Surrogate-model predictions for real and hypothetical materials (not simulated directly)

crystal  symmetry  system  theory  IP [eV]
trigonal Sr₆N₃HCl₂  P-3m1  (0001) surface plane, from the bulk band edges  ML-HSE  5.41